Estimated by a model fitted to DFT

[surrogate HSE06] germanium, silicon replacing a germanium atom paired with an extra, interstitial nitrogen atom: fixed-charge binding energy (q = 0) = 0.49 eV
[ML-estimated HSE06] 4H-SiC, S_C-Be_i complex: binding energy of the complex formed via S_C(+2) + Be_i(+2) → S_C–Be_i(+4) = -1.9 eV
[ML-estimated HSE06] bixbyite Y2O3, iron interstitial beside a missing yttrium atom: binding energy for v_Y(-3) + Fe_i(+2) → v_Y–Fe_i(-1) = 3.73 eV
[estimated HSE06] HfSiO4 (space group I41/amd), Na at an interstitial site adjacent to one B atom in place of a host Hf atom: fixed-charge binding energy for B_Hf(-2) + Na_i(+1) → B_Hf–Na_i(-1) = 2.4 eV
[surrogate HSE06] hexagonal La2O3, K at a site normally held by La and one Zn atom in place of a host La atom on neighbouring sites: pair binding energy for a Fermi level at the conduction band's bottom = -0.48 eV
[estimated HSE06] rhombohedral LaAlO3, tin at an aluminum site next to an extra, interstitial oxygen atom (remark: shallow levels aren't counted): thermodynamic charge transition level (+2/+1) from the valence band = 0.41 eV
[surrogate HSE06] 2H-WS2, C substituting for W next to Na in place of one W atom: neutral-state association energy = 1.74 eV
[ML-predicted r2SCAN] Ga2O3 (space group C2/m), N_int [0], β-phase: long-range migration barrier = 1.18 eV